These calculated values have been blurred a little, so none is exact.

[approximate HSE] The (+/0) donor level below the conduction band for an oxygen divacancy in wurtzite BeO is 5.11 eV.
In the approximate HSE description of Li on Zn's site next to Si on Ga's site in InGaZnO4 (P2/m, an ordered alloy), the (+/0) donor level below the conduction band is about 2.4 eV.
If approximate HSE is used for Te on As's site next to a vacancy of Ga in zinc-blende GaAs (F-43m), the resulting (0/−) acceptor level below the conduction band is about 1.13 eV.
With the approximate HSE functional, the (+/−) transition level below the conduction band for Ge on Al's site next to Y on Al's site in wurtzite AlN (P63mc) (remark: the host may rearrange around Ge_Al–Y_Al(-1)) works out to about 0.96 eV.
Entry for a pair made of As replacing N and Ca replacing Ga in GaN (remark: As_N–Ca_Ga can rearrange into a lower defect): approximate HSE (+/0) donor level below the conduction band = 2.66 eV.
Property: (2+/+) double donor level below the conduction band; system: a pair made of Si replacing Al and Zr replacing Al in AlN; approximate HSE value: 1.4 eV.
As for a pair made of N replacing O and a vacant O site in MgO, the (2+/+) double donor level below the conduction band with approximate HSE comes out at 5.15 eV.
